ML estimates for materials that may not exist (not calculations).

K₄Dy₃BiTe₄S₄ (space group I4̄, No. 82), Dy-site Hf (Hf_Dy) | ML-r2SCAN+rVV10 with HSE06 band edges (remark: further charges may be stable; 4f levels left out) | transition level above valence band (+1/0) 1.80 eV
P₄O₁₀ (space group R3, No. 146) | ML-DD-RSH-CAM with spin-orbit coupling | estimated band gap 10.64 eV
CsLiGa₂Te₂Se₂(411) surface (space group P2, No. 3) | ML-r2SCAN+rVV10 | surface energy 0.39 J/m²
Tc₉P₃IrW₃O₃₆ (space group Cc, No. 9) | ML-r2SCAN | electronic permittivity by r2SCAN 8.5
CuAl on AlSb(001) | ML-r2SCAN | interface energy 1.09 J/m²
Eu₂GaNbO₆(101̄) surface (space group P2₁/c, No. 14), from the bulk band edges | ML-HSE06 | ionization potential 3.80 eV
Ta₃SeI₇ bilayer | ML-r2SCAN+rVV10 (remark: this method failed a lab check) | work of separation 0.264 J/m²
Ba₅Ir₂O₁₀ (space group C222₁, No. 20) | ML-r2SCAN | mean electron effective mass 13.9 electron masses
interface between RuAl(110) and MgAl₂O₄(001) (spinel type) | ML-r2SCAN+rVV10 with HSE06 band edges | electron barrier 3.25 eV
amorphous Si68Ta17La15 oxide | ML-r2SCAN (remark: a learned potential made the glass) | estimated gap with tail states 4.14 eV
amorphous AlLuO3 on 4H-SiC | ML-r2SCAN with hybrid band edges (remark: a learned potential made the glass; this method failed a lab check) | electron barrier 0.67 eV
amorphous Si₀.₄₅La₀.₃₃B₀.₂₂O₀.₇₁N₀.₆₈ | ML-r2SCAN+rVV10 (remark: a learned potential made the glass) | density 4.24 g/cm³